Pb₅Ta₄O₁₅ (space group P3̄m1), (0001) face, from the bulk band edges by ML-HSE06 -> ionization potential (IP) 5.8 eV
Gd₂BiO₂(103) (I4/mmm)/4H SiC(112̄0) interface by ML-r2SCAN+rVV10 with HSE06 band edges (remark: this method failed a lab check; 4f levels left out) -> n-type Schottky barrier 1.7 eV
RhGe on top of CdSe(0001̄) by ML-r2SCAN with HSE06 band edges (remark: this method failed a lab check) -> n-type Schottky barrier 0.1 eV
Au₃Mg (space group Pmmn), (0 0 1) face by ML-r2SCAN -> F adsorption energy (r2SCAN) -0.7 eV